ML estimates for possibly hypothetical materials (not first-principles results)

Si₀.₇₃Al₀.₂₇O₁.₇N₀.₁₁ glass was studied in ML-r2SCAN (remark: a learned potential made the glass), where its static dielectric constant equals 4.82. silver(III) oxide (010) on lead iodide (0001) was studied in ML-r2SCAN+rVV10 with HSE06 band edges, where its valence-band offset (film minus the substrate) equals -0.57 eV. Within ML-r2SCAN, an isolated Mg solute atom in Rh is found to have a ΔH_sol (elemental solute reference) of -0.83 eV. Within ML-r2SCAN+U, with HSE06's ε∞, orthorhombic calcium magnesium titanium oxide Ca₂MgTiO₅ (Ima2, no. 46) is found to have a static εr of 25.5. a film of crystalline NbTiC₂ on amorphous silica was studied in ML-r2SCAN (remark: a learned potential made the glass), where its work of separation W_sep without relaxation equals 0.77 J m⁻². The (101̄4) facet of trigonal platinum titanium nitride Pt₂Ti₅N₄ (P3̄m1, no. 164) was studied in ML-r2SCAN, where its surface energy σ equals 1.51 J m⁻². Within ML-r2SCAN+rVV10, Nb₂Se(001) deposited on antimony triiodide (0001) (remark: this method failed a lab check) is found to have a work of separation of 0.45 J m⁻². tetragonal rubidium bismuth neptunium sulfide Rb₄BiNp₃S₈ (P4/m, no. 83) was studied in ML-HSE06, where its predicted E_gap equals 1.48 eV. A neutral Ge vacancy in Mg2Pt3Ge (C2/m) (Ge-rich) was studied in ML-r2SCAN, where its formation energy E_f equals 1.52 eV. Within ML-r2SCAN, the (101̄7) facet of rhombohedral As₃CSe₃Y₈ (R3̄m, no. 166) is found to have a work function Φ of 3.04 eV. Fm-3m Ag(111) on F-43m TbNiSb(110) was studied in ML-r2SCAN+rVV10 (remark: this method failed a lab check), where its work of separation equals 1.85 J m⁻². Within ML-r2SCAN, monoclinic CaMoO₃(HAsO₄)·H₂O (C2/c, no. 15) is found to have a mh* of 7.2 mₑ.